A fitted model's guesses.

## amorphous Si/Al-doped Bi2O3 (11 cation % Si and 5 cation % Al)
ML-r2SCAN with HSE06's shift results
remark: a learned potential made the glass; this method failed a lab check
estimated E_Tauc: 3.25 eV

## amorphous Al-Zr-Sr-B-O (cation ratio Al:Zr:Sr:B = 60:18:17:5)
ML-r2SCAN with HSE06's shift results
remark: a learned potential made the glass; this method failed a lab check
estimated E_Tauc: 5.65 eV

## amorphous tin-germanium-tellurium (25 at.% Sn, 38 at.% Ge and 37 at.% Te)
ML-r2SCAN with HSE06's shift results
remark: a learned potential made the glass; this method failed a lab check
estimated E_Tauc: 0.27 eV

## amorphous Al-Si-Y-O (cation ratio Al:Si:Y = 61:29:10)
ML-r2SCAN with HSE06's shift results
remark: a learned potential made the glass; this method failed a lab check
estimated E_Tauc: 6.18 eV

## amorphous (La0.91Al0.09)2O3
ML-r2SCAN with HSE06's shift results
remark: a learned potential made the glass; this method failed a lab check
estimated E_Tauc: 4.98 eV

## gallium-tin-silicon glass (60 at.% Ga, 7 at.% Sn and 33 at.% Si)
ML-r2SCAN with HSE06's shift results
remark: a learned potential made the glass; this method failed a lab check
estimated E_Tauc: 0.92 eV

## amorphous silver-lanthanum-tellurium (34 at.% Ag, 6 at.% La and 60 at.% Te)
ML-r2SCAN with HSE06's shift results
remark: a learned potential made the glass; this method failed a lab check
estimated E_Tauc: 0.59 eV

## amorphous Si22.2Al13.4Ca2.7O50.6N11.1
ML-r2SCAN with HSE06's shift results
remark: a learned potential made the glass; this method failed a lab check
estimated E_Tauc: 5.81 eV